ML-DFT-HSE06 predicts that GaScBi2O6 [P21/c] has a predicted band gap of 3.92 eV. ML-DFT-r2SCAN gives CrNbZr46N12O12 [P-1] a plasma frequency of 1.68 eV. ML-DFT-r2SCAN predicts that ZnIrRhBa [R3m] has a predicted band gap of 0.00 eV. ML-r2SCAN+rVV10 predicts that LaBiAg2Li4 [P-4m2] has a formation energy of -0.38 eV per atom.